{"compound": "Y2Ir2Se7", "space_group": "Fd-3m", "method": "ML-r²SCAN", "direction-averaged coefficient of linear thermal expansion (CLTE) at 300 K [10⁻⁶/K]": 9.5}
{"compound": "trigonal Ba2IrPdAl4", "space_group": "P-3m1", "method": "ML-r²SCAN", "direction-averaged coefficient of linear thermal expansion (CLTE) at 300 K [10⁻⁶/K]": 11.4}